{"formula": "Mg2Mn3O8", "sg": "C2/m", "case": "at 300 K", "xc": "ML-r²SCAN+U", "monoisotopic lattice thermal conductivity [W/(m K)]": 18.8}
{"formula": "Cu3NbTe2S2", "sg": "Cmm2", "case": "T/K = 300", "xc": "ML-r²SCAN", "monoisotopic lattice thermal conductivity [W/(m K)]": 5.4}
{"formula": "Zn3Al2Se6", "sg": "R3", "xc": "ML-r²SCAN", "Tr(κL)/3 of the isotopically pure material at 300 K (BTE, r2SCAN functional) [W/(m K)]": 6.7}
{"formula": "RbLiTiSe3", "sg": "C2/c", "xc": "ML-r²SCAN", "Tr(κL)/3 of the isotopically pure material at 300 K (BTE, r2SCAN functional) [W/(m K)]": 1.01}
{"formula": "BaTi2RuS6", "sg": "P2_13", "case": "T/K = 300", "xc": "ML-r²SCAN+rVV10", "monoisotopic lattice thermal conductivity [W/(m K)]": 1.86}
{"formula": "FeTi3TaO10", "sg": "P4_2nm", "case": "T/K = 300", "xc": "ML-r²SCAN+U", "monoisotopic lattice thermal conductivity [W/(m K)]": 4.1}
{"formula": "CoGeSe3", "sg": "C2/c", "case": "at 300 K", "xc": "ML-r²SCAN+U", "monoisotopic lattice thermal conductivity [W/(m K)]": 4.0}
{"formula": "SrMg4S5", "sg": "C2/m", "case": "T/K = 300", "xc": "ML-r²SCAN", "monoisotopic lattice thermal conductivity [W/(m K)]": 3.12}
{"formula": "NaInMo2O8", "sg": "C2/m", "case": "at 300 K", "xc": "ML-r²SCAN", "monoisotopic lattice thermal conductivity [W/(m K)]": 1.85}
{"formula": "Al2GeO4(OH)2", "sg": "Pna2_1", "xc": "ML-r²SCAN", "Tr(κL)/3 of the isotopically pure material at 300 K (BTE, r2SCAN functional) [W/(m K)]": 9.5}
{"formula": "Al2Si2Se7", "sg": "C2", "case": "temperature: 300", "xc": "ML-r²SCAN+rVV10", "Tr(κL)/3 of the isotopically pure material at 300 K (BTE, r2SCAN functional) [W/(m K)]": 4.7}
{"formula": "CdIn2S4", "sg": "Fd-3m", "case": "at 300 K", "xc": "ML-r²SCAN", "monoisotopic lattice thermal conductivity [W/(m K)]": 5.8}
{"formula": "Si9O4N6", "sg": "P2_1", "xc": "ML-r²SCAN", "Tr(κL)/3 of the isotopically pure material at 300 K (BTE, r2SCAN functional) [W/(m K)]": 39}
{"formula": "FrMgH3", "sg": "C2/c", "case": "T/K = 300", "xc": "ML-r²SCAN", "monoisotopic lattice thermal conductivity [W/(m K)]": 3.09}
{"formula": "RuP5S8", "sg": "F-43m", "case": "T/K = 300", "xc": "ML-r²SCAN", "monoisotopic lattice thermal conductivity [W/(m K)]": 2.66}
{"formula": "Ca2TlTaO6", "sg": "P21/c", "case": "at 300 K", "xc": "ML-r²SCAN+U", "monoisotopic lattice thermal conductivity [W/(m K)]": 2.77}